Task: estimate the ML-r2SCAN+rVV10 with HSE06 band edges result for Ba3TiS5(001) with a P(010) overlayer.
Answer: valence-band offset (P minus Ba3TiS5) 0.85 eV

Task: estimate the ML-r2SCAN result for Ta3RuAl2N in Fd-3m, no. 227.
Answer: K_0 246 GPa

Task: estimate the ML-r2SCAN result for VMnRuIr in Pmma, no. 51.
Answer: K_0 239 GPa

Q: What does ML-r2SCAN+rVV10 give for ScF3(110) covered by 1T'-MoTe2(001) (remark: this method failed a lab check)?
A: The W_sep is 0.19 J/m².

Q: What does ML-r2SCAN give for LiSc2Pt2 in Immm, no. 71?
A: The free-carrier plasma frequency is 4.18 eV.

Task: estimate the ML-r2SCAN result for Cu3MoO3 in Cc.
Answer: free-carrier plasma frequency 2.44 eV

Task: estimate the ML-r2SCAN result for KLuBeF6 in P21/m.
Answer: ion-clamped dielectric constant (r²SCAN) 2.12

Task: estimate the ML-r2SCAN+rVV10 result for Ta2I in bilayer form (remark: this method failed a lab check).
Answer: work of separation W_sep 0.422 J/m²

Q: What does ML-r2SCAN+rVV10 give for Rb2TeBr6 in I4/m, no. 87?
A: The average electron effective mass is 0.56 m_e.

Q: What does ML-r2SCAN give for Ba2Ag2SeSF2 in P4mm (remark: without LO-TO splitting)?
A: The highest phonon wavenumber at q = 0 (without LO–TO splitting) is 278 1/cm.

Task: estimate the ML-r2SCAN+rVV10 result for Ba5PbS6 in C2/m.
Answer: average electron effective mass 0.50 m_e

Task: estimate the ML-r2SCAN+rVV10 with HSE06 band edges result for S incorporated on the P sublattice in Sr3Y2P4 in C2/c, no. 15 (growth conditions most conducive to defect formation) (remark: further charges may be stable).
Answer: defect formation enthalpy with the Fermi energy at midgap 0.12 eV

Task: estimate the ML-r2SCAN result for Mg4Ta2O9 in P-3c1, no. 165.
Answer: total (electronic + ionic) dielectric constant 12.1

Task: estimate the ML-r2SCAN+rVV10 with HSE06 band edges result for N incorporated on the O sublattice in Ba8SeO7 in P2/m, no. 10 (remark: further charges may be stable).
Answer: (0/-) defect level above the top of the valence band 1.88 eV

Task: estimate the ML-r2SCAN result for YHfCo in P4/nmm.
Answer: K_0 87 GPa

Task: estimate the ML-r2SCAN+U and HSE06 result for Ba3Ga2O6 in R-3, no. 148.
Answer: total (electronic + ionic) dielectric constant 15.8

Task: estimate the ML-r2SCAN+D4 result for AgBiSe3 in Cmce.
Answer: shear modulus 14.0 GPa

Q: What does ML-HSE06 with spin-orbit coupling where it matters, over all directions give for Al3Cr4N7 in P-3m1, no. 164?
A: The average electron effective mass is 1.44 m_e.

Task: estimate the ML-r2SCAN result for amorphous In45Sn21Ga19Zn15 oxide (remark: a learned potential made the glass).
Answer: dielectric constant κ (static) 14.9

Task: estimate the ML-r2SCAN result for ordered Ta2Al1.5In0.5Zn9SnO18 in P-1, no. 2.
Answer: shear modulus 49 GPa

Q: What does an ML model of the study of a defect (r2SCAN, against HSE06's band edges) give for Si on As's site in AgAsO2F2 in Cmmm (remark: further charges may be stable)?
A: The defect formation energy E_f (E_F at midgap, most favorable chemical potentials) is 1.79 eV.

Q: What does an ML model of the study of adsorption in HSE06 (starting from r2SCAN+rVV10's structures) give for the (112) facet of Ba2NiO4 in I4/mmm, no. 139?
A: The E_ads(S) from HSE06 is -0.44 eV.

Q: What does ML-r2SCAN give for CsScW2O8 in P-3m1?
A: The total (electronic + ionic) dielectric constant is 7.5.

Q: What does ML-r2SCAN+rVV10 give for ZrGa2PbAs4 in I-42m, no. 121?
A: The E_form is -0.34 eV atom⁻¹.

Q: What does ML-r2SCAN give for La2CuGa in Amm2, no. 38?
A: The estimated band gap is 0.00 eV.

Q: What does ML-r2SCAN+rVV10 give for Mn3Pd2 in P2/m, no. 10?
A: The estimated band gap is 0.00 eV.

Q: What does ML-r2SCAN give for a Cr3Si/F-terminated diamond(001) Schottky contact?
A: The interfacial energy per unit area (γ_int) is -1.25 J/m².

Q: What does ML-r2SCAN+rVV10 give for RhF3(01-12) covered by AlB2(0001) (remark: this method failed a lab check)?
A: The W_sep is 3.42 J/m².

Task: estimate the ML-r2SCAN, quasi-harmonic to first order result for Cu3Fe2Al4 in P-3m1, no. 164.
Answer: mean linear thermal expansion coefficient at room temperature from r2SCAN 14.1 ppm/K

Q: What does ML-HSE06 give for the (001) surface of Bi2As2Se3 in C2/m (from the bulk band edges)?
A: The valence band maximum below the vacuum level is 5.00 eV.

Task: estimate the ML-r2SCAN+rVV10 result for the (11-23) surface of BaSb2Te4 in R-3m.
Answer: valence band maximum below the vacuum level 4.63 eV

Q: What does ML-r2SCAN+rVV10 give for amorphous Si27.5Ba8.4Al4.4B4O15N40.6 (remark: a learned potential made the glass)?
A: The gravimetric density is 3.50 g/cc.